Machine-learning estimates, not calculations

We ran ML-predicted r2SCAN+rVV10 on a film of P6_3/mmc Ru(10-11) on P6_3/mmc PtSb(10-10) and found that its work of separation is 2.72 J/m².
We ran ML-predicted r2SCAN+rVV10 on a film of P4/nmm ZrSiSe(001) on P6_322 Ni3N(11-21) and found that its work of separation is 1.25 J/m².
When a film of Pm-3m PdCu3(111) on Fm-3m Co(100) is calculated with ML-predicted r2SCAN+rVV10, the work of separation is 3.48 J/m².
When the interface between Pt3Sn(111) and B-terminated TiB2(0001) (aluminium diboride structure) is calculated with ML-predicted r2SCAN+rVV10 (remark: this method has passed no lab check, and failed one on pairs that react), the work of separation is 3.39 J/m².
When the interface between Sr(111) and HfO2(−111) (baddeleyite structure) is calculated with ML-predicted r2SCAN+rVV10 (remark: this method failed a lab check: a work of adhesion's change between two substrates), the work of separation is 1.04 J/m².
When the interface between Pt(001) and Al-terminated Ti2AlN(0001) (211 MAX structure) is calculated with ML-predicted r2SCAN+rVV10 (remark: this method has passed no lab check, and failed one on pairs that react), the work of separation is 5.45 J/m².
We ran ML-predicted r2SCAN+rVV10 on Fm-3m Co(111) on C2/m Pt3Si(11-1) and found that its work of separation is 3.92 J/m².
We ran ML-predicted r2SCAN+rVV10 on a film of Pm-3n Mo3Ge(111) on C2/m TiO(20-1) and found that its work of separation is 3.01 J/m².
When a film of C2/m HgCdO2(100) on P2_1/m V2O5(001) is calculated with ML-predicted r2SCAN+rVV10, the work of separation is 0.55 J/m².
We ran ML-predicted r2SCAN+rVV10 on the interface between Sb(0001) and Mo-terminated Mo3Si(110) (A15 structure) (remark: this method has passed no lab check, and failed one on pairs that react) and found that its work of separation is 3.15 J/m².
When a film of P4/nmm ZrSiS(001) on Fd-3m LuRh2(100) is calculated with ML-predicted r2SCAN+rVV10, the work of separation is 2.22 J/m².
We ran ML-predicted r2SCAN+rVV10 on Fm-3m Co(111) on Pm-3m CuAu3(100) and found that its work of separation is 3.44 J/m².
We ran ML-predicted r2SCAN+rVV10 on a film of Im-3m Na(100) on Fm-3m Na2Se(111) (remark: this method failed a lab check: work of separation) and found that its work of separation is 0.27 J/m².
We ran ML-predicted r2SCAN+rVV10 on P-421c Pd4Se(100) on P6/mmm MgB2(10-10) and found that its work of separation is 4.35 J/m².
We ran ML-predicted r2SCAN+rVV10 on a film of Im-3m W(110) on Fm-3m Rb2Te(110) (remark: this method failed a lab check: work of separation) and found that its work of separation is 0.95 J/m².
When a film of P6_3/mmc Re(0001) on P6_3mc ZnS(0001)B is calculated with ML-predicted r2SCAN+rVV10 (remark: this method failed a lab check: work of separation), the work of separation is 2.47 J/m².